Machine-learning estimates, not calculations

Calculations on C2/m CoGe(110) on P21/m Pt6Si5(001) with ML-estimated r2SCAN+rVV10 yield a work of separation (WoS) of 3.5 J m⁻². With ML-estimated r2SCAN+rVV10, we obtain for Co(0001) on Sr-ended SrHfO3(010) (orthorhombic perovskite structure) (remark: this method failed a lab check: a work of adhesion's change between two substrates) an interfacial cleavage energy of 1.3 J m⁻². Calculations on the C15 MgCu2(100)/cubic Pd3Sn(100) interface with ML-estimated r2SCAN+rVV10 yield a work of separation (WoS) of 3.3 J m⁻². Calculations on the hexagonal LaZn5(10-10)/cubic Cu3NbSe4(110) interface with ML-estimated r2SCAN+rVV10 (remark: this method failed a lab check: work of separation) yield a work of separation (WoS) of 1.7 J m⁻². Calculations on the Fe(110)/BaF2(111) (fluorite structure) interface with ML-estimated r2SCAN+rVV10 (remark: this method failed a lab check: a work of adhesion's change between two substrates) yield an interfacial cleavage energy of 0.7 J m⁻². Calculations on the trigonal Co2AlSi2(11-20)/tetragonal AgInS2(110) interface with ML-estimated r2SCAN+rVV10 (remark: this method failed a lab check: work of separation) yield a work of separation (WoS) of 1.4 J m⁻². With ML-estimated r2SCAN+rVV10, we obtain for the hexagonal Mg(0001)/rhombohedral Ni3Se2(11-20) interface a work of separation (WoS) of 2.4 J m⁻². With ML-estimated r2SCAN+rVV10, we obtain for the hexagonal Zr5Ge3(10-10)/tetragonal CuInSe2(110) interface (remark: this method failed a lab check: work of separation) a work of separation (WoS) of 2.5 J m⁻². With ML-estimated r2SCAN+rVV10, we obtain for Fm-3m Ni(110) on Fm-3m Rb2PtCl6(111) (remark: this method failed a lab check: work of separation) a work of separation (WoS) of 1.2 J m⁻². Calculations on P42/mnm V8N(110) on P42/mnm MgH2(110) with ML-estimated r2SCAN+rVV10 (remark: this method failed a lab check: work of separation) yield a work of separation (WoS) of 2.6 J m⁻². Calculations on Cmcm YGe3(010) on I-4 Zr3Te(100) with ML-estimated r2SCAN+rVV10 yield a work of separation (WoS) of 3 J m⁻². Calculations on the tetragonal CuAl2(211)/cubic AuZn(110) interface with ML-estimated r2SCAN+rVV10 yield a work of separation (WoS) of 2.4 J m⁻². Calculations on the orthorhombic Cu3Sn(100)/TiO2(101) (I4_1/amd) interface with ML-estimated r2SCAN+rVV10 (remark: this method failed a lab check: work of separation) yield a work of separation (WoS) of 0.5 J m⁻². Calculations on the tetragonal Sn(100)/tetragonal Ti5Si4(100) interface with ML-estimated r2SCAN+rVV10 yield a work of separation (WoS) of 2.3 J m⁻². Calculations on the 4H SiC(10-10)/zircon-type CaCrO4(110) interface with ML-estimated r2SCAN+rVV10 yield a work of separation (WoS) of 2.2 J m⁻². Calculations on the Mo(110)/Ni2B(101) (CuAl2 structure) interface with ML-estimated r2SCAN+rVV10 (remark: this method has passed no lab check, and failed one on pairs that react) yield an interfacial cleavage energy of 5 J m⁻². Calculations on Pm-3n Nb3Ge(110) on Fm-3m Co2FeAl(111) with ML-estimated r2SCAN+rVV10 yield a work of separation (WoS) of 4.8 J m⁻². With ML-estimated r2SCAN+rVV10, we obtain for the cubic Rb2SnCl6(110)/orthorhombic antiperovskite Sr3SiO(100) interface a work of separation (WoS) of 1.3 J m⁻². With ML-estimated r2SCAN+rVV10, we obtain for the cubic Ni3Ge(100)/tetragonal CaO2(001) interface (remark: this method failed a lab check: work of separation) a work of separation (WoS) of 4.2 J m⁻². Calculations on Fm-3m NaF(100) on I4/mmm Ca4Sb2O(001) with ML-estimated r2SCAN+rVV10 yield a work of separation (WoS) of 0.6 J m⁻². Calculations on P63/mmc V2GaC(0001) on Ibam SiSe2(010) with ML-estimated r2SCAN+rVV10 (remark: this method failed a lab check: work of separation) yield a work of separation (WoS) of 2.7 J m⁻². With ML-estimated r2SCAN+rVV10, we obtain for Fm-3m Cu(111) on R-3 CaPtF6(11-20) (remark: this method failed a lab check: work of separation) a work of separation (WoS) of 1 J m⁻². With ML-estimated r2SCAN+rVV10, we obtain for the D03 LaMg3(100)/cubic BeSe(100) interface (remark: this method failed a lab check: work of separation) a work of separation (WoS) of 1.4 J m⁻². Calculations on P6/mmm Li3N(11-20) on Fm-3m PbS(100) with ML-estimated r2SCAN+rVV10 yield a work of separation (WoS) of 1.5 J m⁻². With ML-estimated r2SCAN+rVV10, we obtain for P63/mmc Tc(0001) on R-3c RhF3(01-12) (remark: this method failed a lab check: work of separation) a work of separation (WoS) of 2.3 J m⁻². With ML-estimated r2SCAN+rVV10, we obtain for the α-Ti3AlC2(0001)/orthorhombic AlGaN2(010) [wurtzite (10-10)] interface (remark: this method failed a lab check: work of separation) a work of separation (WoS) of 4.1 J m⁻². Calculations on the orthorhombic Sr3As4(010)/orthorhombic SrCO3(001) interface with ML-estimated r2SCAN+rVV10 yield a work of separation (WoS) of 0.5 J m⁻². Calculations on the body-centered tetragonal In(001)/orthorhombic BaTiO3(100) interface with ML-estimated r2SCAN+rVV10 (remark: this method failed a lab check: work of separation) yield a work of separation (WoS) of 0.7 J m⁻². With ML-estimated r2SCAN+rVV10, we obtain for the cubic Ca3SnO(110)/cubic CuI(110) interface a work of separation (WoS) of 0.9 J m⁻². Calculations on the orthorhombic YGe3(010)/orthorhombic Sr3Sn2O7(100) interface with ML-estimated r2SCAN+rVV10 (remark: this method failed a lab check: work of separation) yield a work of separation (WoS) of 2.1 J m⁻². With ML-estimated r2SCAN+rVV10, we obtain for the tetragonal HfH2(101)/TiO2(112) (I4_1/amd) interface (remark: this method failed a lab check: work of separation) a work of separation (WoS) of 1.5 J m⁻². With ML-estimated r2SCAN+rVV10, we obtain for the rhombohedral Ni3Se2(10-11)/α2-Ti3Al(0001) interface a work of separation (WoS) of 3 J m⁻².